A fitted model's guesses for known or invented materials (not first-principles results):

When the (120) α-anhydrous beryllium sulfate surface is calculated with ML-r²SCAN+U, the ionization potential is 9.04 eV.